Approximate values from a learned model for known or invented materials.

crystal  functional  remark  E$_c$ − E$_F$ at the interface [eV]
Zr3Ga2 on AlN(000-1)  ML-r²SCAN with HSE06 band edges  this method failed a lab check  2.39
PdSn on an AlN(0001) substrate  ML-r²SCAN with HSE06 band edges  this method failed a lab check  2.56
Er5Si3 on diamond(001)  ML-r²SCAN with HSE06 band edges  this method failed a lab check; 4f levels left out  4.26
ErGa$_2$ on a GaN(10$\bar{1}$0) substrate  ML-r²SCAN with HSE06 band edges  this method failed a lab check; 4f levels left out  0.79
NiGe on a 4H-SiC(0001) substrate  ML-r²SCAN with HSE06 band edges  this method failed a lab check  1.45
TiNi on AlP(001)  ML-r²SCAN with HSE06 band edges  this method failed a lab check  0.52
TiPdGe on a 6H-SiC(0001) substrate  ML-r²SCAN with HSE06 band edges  this method failed a lab check  0.81
TaPd$_3$ on an InGaAs$_2$(110) substrate  ML-r²SCAN with HSE06 band edges  this method failed a lab check  -0.04
TiIr on Si(001)  ML-r²SCAN with HSE06 band edges  this method failed a lab check  0.39
RhO2 on AlGaN2(10-10)  ML-r²SCAN with HSE06 band edges  this method failed a lab check  2.56
LaS on β-Ga2O3(-201)  ML-r²SCAN with HSE06 band edges  this method failed a lab check  -0.18
ScPd$_3$ on a Ge(001) substrate  ML-r²SCAN with HSE06 band edges  this method failed a lab check  0.49